ML estimates for known or invented materials

Zr7Ti2V2Ru11 (space group P2/c)
functional: ML-r²SCAN
Θ_D: 412 K

tetragonal YThZrFeB8 (space group I-4m2)
functional: ML-r²SCAN
net magnetic moment μ: 0.000 μB/atom

trigonal V3Ga9Pd28 (space group P-3m1)
functional: ML-r²SCAN
N(E_F): 0.397 per eV per atom

trigonal La6MnTi2S14 (space group P3)
functional: ML-r²SCAN
elastic constant C44: 34.5 GPa